About these data: all values are estimated by a machine-learned model of the named method and are neither calculated nor measured. Some random noise has been added.

For one scandium atom in an interstitial position at the junction of Zr5Pb3 and Si(001) (remark: an idealized interface), the ML-r2SCAN best-site segregation energy is -1.5 eV.
For a complex of the gold adatom and one tellurium atom in place of a host S atom at nearest-neighbour separation in ML MoS2, ML-HSE06 gives the binding energy (neutral pair relative to its separate neutral parts, positive if bound) as 0.3 eV.
The binding energy (positive if they attract) (between neutral defects) obtained with ML-HSE06 for Cd on Si's site next to interstitial Co in diamond cubic Si (Fd-3m) is 1.43 eV.
The ML-HSE06 number for the binding energy (positive if they attract) (between neutral defects) of a substitutional Y impurity next to a substitutional Mg impurity in Si is about 2.33 eV.
Using ML-r2SCAN, we find that the impurity-modified work of separation for In(101) in contact with Sr-ended SrVO3(001) (cubic perovskite type) across an interface containing 2.7e14 atoms/cm² of silicon (remark: not checked against measurements) is 0.58 J m-2.
The relaxed work of separation (impurity left on the energetically preferred surface) for Cr(110)/ZnO(10-10) (wurtzite type) with nitrogen at 13.9 atoms per nm² between film and substrate (remark: not checked against measurements), according to ML-r2SCAN, is about 0.7 J m-2.
Q: What is the ML-r2SCAN+rVV10 interfacial work of separation for the Ag(111)-on-GeO2(101) (rutile structure) interface carrying sulfur at 0.83 monolayer coverage (remark: this method failed a lab check: a work of adhesion's change between two substrates)? A: 0.36 J m-2.
According to ML-HSE06, the pair dissociation energy (energy needed to split the neutral pair into isolated neutral defects) for manganese on the Mo sublattice and carbon on the Mo sublattice on neighbouring sites in ML MoSe2 equals 0.55 eV.
